Learned estimates of DFT results (not simulated directly).

Calculations on tetragonal Ir5VSc2B2 (201) (space group P4/mbm, No. 127) with ML-r2SCAN meta-GGA yield a surface energy per unit area of 2.33 J/m².

Calculations on hexagonal Fe3Zr2Ge (10-10) (space group P63/mmc, No. 194) with ML-r2SCAN meta-GGA yield a surface energy per unit area of 2.24 J/m².

With ML-r2SCAN+rVV10, we obtain for monoclinic ordered Ga0.5Al0.5Sb (010) (space group Cc, No. 9) a surface energy per unit area of 0.69 J/m².

Calculations on tetragonal ordered Hg0.5Cd0.25Mg0.25S (112) (space group I-42m, No. 121) with ML-r2SCAN+rVV10 yield a surface energy per unit area of 0.56 J/m².

With ML-r2SCAN meta-GGA, we obtain for monoclinic CoBiSr2O6 (010) (space group Pc, No. 7) a surface energy per unit area of 0.99 J/m².

With ML-r2SCAN+rVV10, we obtain for tetragonal ZnBiS2Cl (103) (space group P4mm, No. 99) a surface energy per unit area of 0.45 J/m².

With ML-r2SCAN meta-GGA, we obtain for cubic Ga4Ti (411) (space group Im-3m, No. 229) a surface energy per unit area of 1.09 J/m².

With ML-r2SCAN meta-GGA, we obtain for the (103) surface of Mg8PdCu2 (space group Immm) a surface energy per unit area of 0.95 J/m².

With ML-r2SCAN+rVV10, we obtain for rhombohedral InY3O6 (11-20) (space group R-3, No. 148) a surface energy per unit area of 1.61 J/m².

With ML-r2SCAN+rVV10, we obtain for monoclinic ordered Al1.75Ga0.25SnRh (11-2) (space group P2/m, No. 10) a surface energy per unit area of 1.18 J/m².

Calculations on the (010) surface of CaBiN (space group Pccm) with ML-r2SCAN meta-GGA yield a surface energy per unit area of 0.39 J/m².

With ML-DFT (PBEsol), we obtain for cubic CoTa3N (310) (space group Pm-3m, No. 221) a surface energy per unit area of 2.67 J/m².

With ML-r2SCAN meta-GGA, we obtain for monoclinic Zr2Y2O7 (100) (space group Cm, No. 8) a surface energy per unit area of 1.17 J/m².

Calculations on orthorhombic Zr5Ce3O16 (021) (space group C222, No. 21) with ML-r2SCAN+U yield a surface energy per unit area of 1.09 J/m².

With ML-r2SCAN+rVV10, we obtain for the (130) surface of Sr3Pd2Ga9 (space group Immm) a surface energy per unit area of 1.04 J/m².

Calculations on tetragonal HgAg2O2 (001) (space group I4/mmm, No. 139) with ML-r2SCAN+rVV10 yield a surface energy per unit area of 0.65 J/m².